Read every value below as a machine-learned estimate of what the stated method would give, not as a calculation or measurement. Some random noise has been added.

The value we adopt for the surrogate r2SCAN dopant segregation energy (best interface site relative to the semiconductor interior, negative if the interface is preferred) of the Ta interstitial at the boundary between Si(001) and a film of EuSi2 (remark: an idealized interface) is about -2.26 eV.
Checked the surrogate r2SCAN segregation energy (dopant energy at the best interface site minus that inside the semiconductor) for one Cr atom in an interstitial position at the buried interface of amorphous Zr0.7La0.3O1.85-covered Si(001) (remark: an idealized interface; a learned potential made the glass) and got about 0.4 eV.
For the Ta interstitial placed at the amorphous Ti0.6Zn0.4O1.6-on-SiGe(001) interface (remark: an idealized interface; a learned potential made the glass), the energy of segregation (dopant at the optimal interface site minus dopant in the semiconductor) at the surrogate r2SCAN level of theory is -2.1 eV.
If surrogate r2SCAN is used for Ga on the Si sublattice at the junction of V3Ge and Si(001) (remark: an idealized interface), the resulting segregation energy (energy change on moving the dopant from inside the semiconductor to its most stable interface site) is -0.8 eV.
